Estimated by a model fitted to DFT

compound; theory; remark; work of separation W_sep [J m⁻²]
LaS(100)/HoAs(100); ML-r²SCAN+rVV10; -; 1.6
Sr3BiN(110)/triclinic HfZrO4(001) [baddeleyite (001)]; ML-r²SCAN+rVV10; -; 0.9
R-3m SrNiF6(11-20) on P-3m1 MgO2H2(0001); ML-r²SCAN+rVV10; -; 0.7
Fm-3m ThN(111) on P-62m Pd2Si(11-21); ML-r²SCAN+rVV10; -; 3.4
Ca4Bi2O(001)/SrTe(100); ML-r²SCAN+rVV10; -; 0.9
Pnma CaZrO3(010) on F-43m ZnS(110); ML-r²SCAN+rVV10; -; 1.1
Nb3Te(100)/Ta3N5(110); ML-r²SCAN+rVV10; this method failed a lab check: work of separation; 2.8
Au(001)/rutile-type TiO2(101); ML-r²SCAN+rVV10; this method failed a lab check: a work of adhesion's change between two substrates; 0.7
NbGa3(101)/Cu2GeTe3(101); ML-r²SCAN+rVV10; -; 1.6
SrAgP(10-10)/cubic GeTe(100); ML-r²SCAN+rVV10; -; 0.7
Cr5B3(101)/K2HgO2(001); ML-r²SCAN+rVV10; this method failed a lab check: work of separation; 0.7
Fm-3m VH2(110) on P4/mbm Ta3B2(100); ML-r²SCAN+rVV10; -; 3.9